Estimated by a model fitted to DFT

Within surrogate r2SCAN+rVV10, a VB(010) [Cmcm]/PdGa(100) [P2_13] junction is found to have a work of separation of 3.47 J/m². Within surrogate r2SCAN+rVV10, a Nb2Se3(10-1) [P2_1/m]/Ag3PO4(110) [P-43n] junction (remark: this method failed a lab check: work of separation) is found to have a work of separation of 0.65 J/m². a MnPt(001) [P4/mmm]/LaPt2(111) [Fd-3m] junction was studied in surrogate r2SCAN+rVV10, where its work of separation equals 3.01 J/m². Within surrogate r2SCAN+rVV10, a Nb3Se4(11-20) [P6_3/m]/Mo3Ga(111) [Pm-3n] junction is found to have a work of separation of 2.26 J/m². a LaB6(111) [Pm-3m]/TiAlN2(001) [P4/mmm] [rock salt (100)] junction was studied in surrogate r2SCAN+rVV10, where its work of separation equals 1.61 J/m². an InTaO4(010) [P2/c]/CdP2(010) [Pna2_1] junction was studied in surrogate r2SCAN+rVV10, where its work of separation equals 0.72 J/m². Fm-3m AcH2(111) on P63/mmc WS2(0001) was studied in surrogate r2SCAN+rVV10 (remark: this method failed a lab check: work of separation), where its work of separation equals 0.84 J/m². Within surrogate r2SCAN+rVV10, P-3m1 HfTe2(0001) on Cmcm ScGe(111) is found to have a work of separation of 0.62 J/m². Within surrogate r2SCAN+rVV10, a V6C5(0001) [P3_112]/CdSe(0001)B [P6_3mc] junction (remark: this method failed a lab check: work of separation) is found to have a work of separation of 1.65 J/m². Fd-3m YPt2(110) on I-42d CuGaS2(110) was studied in surrogate r2SCAN+rVV10 (remark: this method failed a lab check: work of separation), where its work of separation equals 1.84 J/m². a NiSi(001) [Pnma]/Pt(110) [Fm-3m] junction was studied in surrogate r2SCAN+rVV10, where its work of separation equals 4.47 J/m². Within surrogate r2SCAN+rVV10, a FeNi(001) [P4/mmm]/PtSi(101) [Pnma] junction is found to have a work of separation of 3.58 J/m². Within surrogate r2SCAN+rVV10, an Y5Ge3(10-10) [P6_3/mcm]/Cr2AlC(10-10) [P6_3/mmc] junction is found to have a work of separation of 2.13 J/m². a V3B4(001) [Immm]/Ag(100) [Fm-3m] junction was studied in surrogate r2SCAN+rVV10, where its work of separation equals 3.63 J/m². Within surrogate r2SCAN+rVV10, Be(0001) on V-terminated V3Si(001) (remark: this method has passed no lab check, and failed one on pairs that react) is found to have a work of separation of 3.16 J/m². an AgCu2PS4(010) [Pmn2_1]/As2Te3(001) [C2/m] junction was studied in surrogate r2SCAN+rVV10, where its work of separation equals 0.33 J/m². Within surrogate r2SCAN+rVV10, a NdZn(110) [Pm-3m]/CuAu(110) [P4/mmm] junction is found to have a work of separation of 2.76 J/m². Within surrogate r2SCAN+rVV10, a HfB2(11-20) [P6/mmm]/CdP2(100) [Pna2_1] junction (remark: this method failed a lab check: work of separation) is found to have a work of separation of 1.94 J/m². Within surrogate r2SCAN+rVV10, Sn(100) on Nb2C(01−12) (anti-CdI2 structure) (remark: this method has passed no lab check, and failed one on pairs that react) is found to have a work of separation of 2.46 J/m². I41/a BaMoO4(001) on Pnma SrSnO3(010) was studied in surrogate r2SCAN+rVV10, where its work of separation equals 1.34 J/m². P63/mmc Zr2InN(0001) on F-43m GaAs(110) was studied in surrogate r2SCAN+rVV10 (remark: this method failed a lab check: work of separation), where its work of separation equals 2.86 J/m². Pm-3n Mo3Ga(110) on Pm-3m LaMg(100) was studied in surrogate r2SCAN+rVV10, where its work of separation equals 3 J/m². an YSi2(10-10) [P6/mmm]/YbSi2(11-21) [P6/mmm] junction was studied in surrogate r2SCAN+rVV10, where its work of separation equals 1.68 J/m². Within surrogate r2SCAN+rVV10, Pnnm CrB4(100) on I4/mcm W2B(101) is found to have a work of separation of 5.52 J/m².